compound & symmetry & system & theory & remark & result \\
\hline
MgZn$_{2}$Be$_{2}$Te$_{5}$ & P2$_{1}$, No. 4 & - & ML-r²SCAN & - & κ$_{L}$ (avg., isotopically pure, 300 K, r2SCAN-BTE) 11.7 W/m-K \\
NaMgAs(001) on MgMoN$_{2}$(10-10) & - & - & ML-r2SCAN+rVV10 with HSE06 band edges & - & VBO (NaMgAs − MgMoN$_{2}$) -1.32 eV \\
GeSe(001) on ZnO(10-10) & - & - & ML-r2SCAN+rVV10 with HSE06 band edges & - & VBO (GeSe − ZnO) 2.05 eV \\
AlAs$_{0.125}$Sb$_{0.875}$/In$_{0.375}$Al$_{0.625}$P heterojunction on GaAs(001) & - & - & ML-HSE06+SOC & this method failed a lab check & VBO (AlAs$_{0.125}$Sb$_{0.875}$ − In$_{0.375}$Al$_{0.625}$P) 1.41 eV \\
Ta$_{0.52}$Hf$_{0.35}$Si$_{0.13}$O$_{x}$ glass & - & - & ML-r2SCAN+rVV10 & a learned potential made the glass & ρ 7.43 g/cc \\
amorphous La42Al35Si19Sc4 oxide & - & - & an ML model of a learned potential & - & ρ 4.49 g/cc \\
LuMn4Al8 & I4/mmm & Al and Mn on each other's sites, charge: 0 & ML-r²SCAN & - & ΔE for site exchange of a nearby atom pair 0.87 eV \\
LiNa$_{3}$Nb$_{4}$O$_{12}$(2 0 1) slab & Pm, No. 6 & - & ML-r²SCAN & - & surface energy 0.99 J m-2 \\